Calculated results with some random noise added

approximate hybrid DFT (HSE06) predicts that antisite Si on the N sublattice neighboring Hf substituting for Si (Si_N–Hf_Si) in beta-silicon nitride has a pairing energy ((Hf_Si-Si_N)^{-} from Hf_Si^{0} + Si_N^{-}, positive means attraction) of 0.06 eV.